Formula  Method  Hole barrier from the film into the substrate [eV]
orthorhombic ZnAs(100)/cubic BeSe(100) heterostructure  ML-r²SCAN+rVV10 with HSE06 band edges  1.08